Output of a DFT surrogate

| Formula | Space group | System | Theory | Remark | Result |
|---|---|---|---|---|---|
| Ti4NbN4 | I4/m | (310) slab | ML-r2SCAN | - | surface energy 1.74 J/m2 |
| Y3ScS6 | R3 | at 300 K | ML-r2SCAN+rVV10 | - | isotopically pure lattice thermal conductivity 4.5 W/(m K) |
| Ba4Bi2O9 | P6_3/mmc | - | ML-r2SCAN | - | static permittivity 17.7 |
| Pa3Ge | P-4m2 | Pa interstitial migration, path: the easiest | ML-r2SCAN on a learned potential's paths | - | migration barrier 0.22 eV |
| BaB2Se6 | Cmce | Al incorporated on the Se sublattice (AlSe), Δμ at the growth limit of lowest defect ΔHf | ML-r2SCAN with HSE06 band edges | further charges may be stable | formation energy with Fermi level in mid gap 3.21 eV |
| VCuGeAs | P4/nmm | (110) slab | ML-r2SCAN | - | work function 4.52 eV |
| cubic ZnTe(100)/rhombohedral Sb(0001) | - | - | ML-r2SCAN+rVV10 | this method failed a lab check | work of separation 0.40 J/m² |
| Ce2Pd2S | P-3m1 | neutral S-site vacancy (VS), in the sulfur-rich limit | ML-r2SCAN | - | defect formation energy 4.82 eV |
| carbon in ruthenium at 500 K | - | - | ML-r2SCAN | - | free energy of segregation to grain boundaries -1.09 eV |
| In0.5Ga0.5As0.5625Sb0.4375/In0.25Al0.4375Ga0.3125Sb interface, pseudomorphic on In0.125Al0.875Sb(001) | - | - | ML-HSE06 with spin–orbit coupling | this method failed a lab check | electron barrier from the first layer into the second 0.92 eV |
| Nb3Rh/AlN(0001) | - | - | ML-r2SCAN | - | interface energy 2.31 J/m² |
| Sr2PN3 | Cmce | - | ML-HSE06 | - | electronic permittivity 4.56 |
| LaRu4B6 | I-42m | - | ML-r2SCAN | without LO-TO splitting | top optical phonon 816 cm-1 |
| amorphous Mo55Mg16Ni15Ti14 oxide | - | - | ML-r2SCAN with HSE06's shift | a learned potential made the glass; this method failed a lab check | estimated Tauc gap 4.02 eV |
| K12HBrCl10 | C2/m | - | ML-r2SCAN+rVV10 | - | mean electron mass 0.86 m_e |
| amorphous (Al2O3)0.69(ZnO)0.276(La2O3)0.034 | - | - | ML-r2SCAN with HSE06's shift | a learned potential made the glass; this method failed a lab check | estimated Tauc gap 5.17 eV |